# Estimates from a network trained on simulations for possibly hypothetical materials (not simulated directly)

[ML-r2SCAN] MoLa2Ba3O9 (10-10) (space group No. 164), from the bulk band edges: ionization energy = 4.1 eV
[ML-HSE06] GaNa2KO3 (111) (space group No. 62), from the bulk band edges: ionization energy = 4.4 eV
[ML-HSE06] HgSb2Se4 (110) (space group No. 82), from the bulk band edges: ionization energy = 5.6 eV
[ML-r2SCAN] Ta2Mg2O7 (110) (space group No. 14), from the bulk band edges: ionization energy = 7.4 eV
[ML-r2SCAN] LiNaP2O6 (20-1) (space group No. 15), from the bulk band edges: ionization energy = 8.1 eV
[ML-HSE06] ScFeCa2O5 (110) (space group No. 26), from the bulk band edges: ionization energy = 5.2 eV
[ML-r2SCAN] Bi3TlF12 (102) (space group No. 123), from the bulk band edges: ionization energy = 8.4 eV
[ML-r2SCAN+U] MnMg4O5 (201) (space group No. 12), from the bulk band edges: ionization energy = 3.8 eV
[ML-HSE06] VYN2 (10-12) (space group No. 194), from the bulk band edges: ionization energy = 3.7 eV
[ML-HSE06] vanadium oxytrifluoride (100) (space group No. 14), from the bulk band edges: ionization energy = 11.3 eV
[ML-HSE06] GaBiO3 (0001) (space group No. 160), from the bulk band edges: ionization energy = 6.0 eV
[ML-HSE06] MoHgSe5S3 (102) (space group No. 2), from the bulk band edges: ionization energy = 5.7 eV
[ML-r2SCAN+rVV10] MgCd4Se5 (110) (space group No. 82), from the bulk band edges: ionization energy = 6.2 eV
[ML-r2SCAN] Hf3Mg2O8 (11-20) (space group No. 186), from the bulk band edges: ionization energy = 6.9 eV
[ML-r2SCAN] yttrium fluoroselenide (001) (space group No. 129), from the bulk band edges: ionization energy = 6.6 eV
[ML-HSE06] UNaO3Cl (001) (space group No. 11), from the bulk band edges: ionization energy = 8.4 eV
[ML-r2SCAN] Al2Ba2SiO7 (10-1) (space group No. 4), from the bulk band edges: ionization energy = 5.9 eV
[ML-r2SCAN] BiCuO2 (space group R-3m), (10-17) surface, from the bulk band edges: ionization energy = 4.3 eV
[ML-HSE06] ZnSe (space group P63mc), (21-30) surface, from the bulk band edges: ionization energy = 6.3 eV
[ML-r2SCAN] Th3La2PSe4N5 (001) (space group No. 14), from the bulk band edges: ionization energy = 5.3 eV
[ML-r2SCAN] InSrKTe3 (112) (space group No. 63), from the bulk band edges: ionization energy = 4.9 eV
[ML-HSE06] MgYLaO4 (112) (space group No. 57), from the bulk band edges: ionization energy = 6.4 eV
[ML-HSE06] FeMoS4 (space group P2/c), (010) surface, from the bulk band edges: ionization energy = 5.9 eV
[ML-HSE06] MgSrB2O5 (10-1) (space group No. 14), from the bulk band edges: ionization energy = 7.5 eV